Estimates, from a fitted model

# ML-estimated volume per atom [Å³]; ML-estimated elastic modulus E [GPa]; ML-estimated total thermal conductivity [W/(cm K)]; ML-estimated bulk modulus [GPa]; ML-estimated formation enthalpy [eV/atom]
KH13Ni6C4Mo2 8.1, 108, 0.136, 80, -0.10
BaF11Hf2K 14.6, 46.3, 0.0122, 37, -4.0
F2GeO6S2 14.4, 29.2, 0.0258, 16, -1.6
ZrSi3 16.3, 234, 0.294, 130, -0.56
C8Cl2H6HgP4 15.0, 14.5, 0.0177, 11, 0.05
AlAgI4 39, 15.8, 0.00393, 12, -0.69
orthorhombic Cl4Li2Ni (Cmmm) 18.8, 38.6, 0.0158, 28, -1.6
B3Ba5ClO9 17.1, 64, 0.0157, 63, -3.1
CaP4Rh6 14.1, 203, 0.114, 200, -0.9
Te2MoAs2Se8O2F12 20, 22.1, 0.0068, 16, -1.4
BaO9RbSi3Tm 15.2, 101, 0.0154, 76, -3.3
Cu2Cd0.1Hg0.9SnSe4 24, 55, 0.0155, 59, -0.34
BMoO2F3 12.8, 58, 0.0472, 28, -2.6
Ag2Ni7As0.3P7.7Br6 18.9, 61, 0.0335, 47, -0.45
Ag2AsSe2 23, 30.1, 0.00315, 36, -0.12
BaSn0.97Sb0.03O3 13.9, 240, 0.081, 170, -2.6
orthorhombic O8RhSbSr4 (Cmmm) 14.0, 159, 0.0152, 120, -2.5
CsO8PTa2 15.1, 152, 0.0223, 90, -2.9
Li3P6Si5 18.6, 95, 0.082, 59, -0.48
ClH3OSSn2 17.7, 24.6, 0.0121, 18, -0.65
Er3GaIn5K3O15 14.0, 137, 0.0263, 120, -2.5
Ag3Al6I17K6O5 35, 16.9, 0.00384, 14, -1.5
SSiTi 14.8, 243, 0.188, 140, -1.1
monoclinic K2N4O12Pt (P21/c) 14.1, 26.4, 0.0144, 21, -0.72
Cl6GaRbSr 29, 20.5, 0.0084, 17, -2.1
Cd4In2S2Se5 27, 40.7, 0.0195, 39, -0.69
H5AuSi6N2I2O 19.5, 26.9, 0.0221, 18, -0.41
Lu2ZnTe4O12 14.8, 78, 0.0123, 57, -2.0
cubic AuMnPt (F-43m) 16.0, 137, 0.402, 160, -0.35
Ba3F8 16.5, 61, 0.0176, 56, -3.5
C3CdKN3O3 15.0, 27.7, 0.0168, 21, -0.75
BKO6Ti2 11.9, 176, 0.0294, 140, -3.0